# ML estimates for possibly hypothetical materials

We ran ML-r2SCAN+rVV10 on a-HfO2-BaO (molar ratio 56:44) (remark: a learned potential made the glass) and found that its density is 7.21 g/cm3.
When molybdenum (110) on a magnesium titanate (10−14) substrate is calculated with ML-r2SCAN+rVV10 (remark: this method failed a lab check), the ideal work of separation is 1.70 J/m^2.
We ran ML-r2SCAN on amorphous Y41Si40Mg19 oxide (remark: a learned potential made the glass) and found that its estimated bandgap with tail states is 4.51 eV.
We ran ML-r2SCAN+rVV10 on a-TeO2-Ta2O5-La2O3 (molar ratio 64.9:20.9:14.2) (remark: a learned potential made the glass) and found that its density is 6.31 g/cm3.